These calculated values have been blurred a little, so none is exact

compound	space group	system	method	remark	result
monoclinic HfO2	-	Lu-on-Hf substitution and a single Sc atom replacing Hf side by side	approximate HSE06	the host may rearrange around Lu_Hf–Sc_Hf(+1)	transition level above valence band (+1/0) 0.2 eV
HfZrO4	Pc	Y occupying one Hf site with substitutional Sc on the Hf site as its nearest neighbour, an ordered alloy	approximate HSE06	the host may rearrange around Sc_Hf–Y_Hf(+2); the host may rearrange around Sc_Hf–Y_Hf(+1)	+2/+1 ionization level above the VBM 0.32 eV
β-Ga2O3	-	nearest-neighbor pair of Ge replacing a Ga atom and a C atom occupying an O site	approximate HSE06	the host may rearrange around C_O–Ge_Ga(+7); C_O–Ge_Ga(+7) may not be converged; C_O–Ge_Ga(+5) may not be converged; the host may rearrange around C_O–Ge_Ga(+5)	transition level above valence band (+7/+5) 1.48 eV
silicon	-	Al on Si's site next to Zn on Si's site	approximate HSE06	-	(0/-1) level measured from the valence band maximum 0.19 eV